Estimates for ideal, clean interfaces

crystal  method  remark  work of separation [J/m²]
orthorhombic Ag2SO4(001) grown on cubic ZnGa2O4(111)  surrogate r2SCAN+rVV10  -  1.6
P63/mmc Hf2S(0001) on R-3m Bi2GeTe4(0001)  surrogate r2SCAN+rVV10  this method failed a lab check: work of separation  2.1
trigonal SnS2(0001) grown on rhombohedral Ga2O3(0001)  surrogate r2SCAN+rVV10  -  0.3
C2/m CuAl(10-1) on Pm-3m LiTl(111)  surrogate r2SCAN+rVV10  -  1.8
tetragonal NbTe4(111) grown on cubic ZrN(100)  surrogate r2SCAN+rVV10  -  1.3
tetragonal PdHg(110) grown on cubic YH2(111)  surrogate r2SCAN+rVV10  -  1.7
cubic TbNiSb(110) grown on cubic AlAs(110)  surrogate r2SCAN+rVV10  -  1.3
orthorhombic LaRh(001) grown on cubic Si(111)  surrogate r2SCAN+rVV10  this method failed a lab check: work of separation  2.7
cubic NiAl(110) grown on CsCl-type PrMg(100)  surrogate r2SCAN+rVV10  -  2.4
body-centered cubic Nb(100) grown on rhombohedral NaTlO2(10-14)  surrogate r2SCAN+rVV10  this method failed a lab check: work of separation  4.3
C2/m TaSb2(001) on Pnma SrH2(100)  surrogate r2SCAN+rVV10  this method failed a lab check: work of separation  2
cubic CsPbBr3(110) grown on orthorhombic BiInO3(010)  surrogate r2SCAN+rVV10  -  0.7
cubic TiRu(110) grown on hexagonal CdSe(10-10)  surrogate r2SCAN+rVV10  this method failed a lab check: work of separation  1.9
monoclinic TiO(201) grown on hexagonal SrCuAs(10-10)  surrogate r2SCAN+rVV10  this method failed a lab check: work of separation  1.5
Pm-3m HoRh(110) on F-43m CuCl(110)  surrogate r2SCAN+rVV10  this method failed a lab check: work of separation  2
tetragonal Ni2B(101) grown on Fe2P-type Pd2Si(0001)  surrogate r2SCAN+rVV10  -  3.7